Neural-network predictions for known or invented materials (not calculations):

ML-DFT (r2SCAN) run on CaMgPd6 (Pmna) finished: resistivity ρ at 300 K = 17.0 μΩ·cm
ML-DFT (r2SCAN) run on La8AlNiTe4PtRh (P-6m2) finished: resistivity ρ at 300 K = 110 μΩ·cm
ML-DFT (r2SCAN) run on Ca3Mg3InGa6 (Ccce) finished: resistivity ρ at 300 K = 25.2 μΩ·cm
ML-DFT (r2SCAN) run on Y₅S₈ (C2/m) finished: resistivity ρ at 300 K = 94 μΩ·cm
ML-DFT-PBEsol run on Ca₂Pt₅Au₅ (Pmmm) finished: resistivity ρ at 300 K = 15.0 μΩ·cm
ML-DFT (r2SCAN) run on VNi₁₂Al₃ (P4/mmm) finished: resistivity ρ at 300 K = 28.8 μΩ·cm
ML-DFT-PBEsol run on Sr3Cu2Ga4 (C2/m) finished: resistivity ρ at 300 K = 45.4 μΩ·cm
ML-DFT (r2SCAN) run on CaNi27Si26 (Pm-3m) finished: resistivity ρ at 300 K = 45.9 μΩ·cm